Machine-learning estimates, not calculations

Crystal & Case & Functional & Complex binding energy for total charge 0 [eV] \\
\hline
4H-SiC & F at a site normally held by Si next to F substituting for C & surrogate HSE06 & 4.37 \\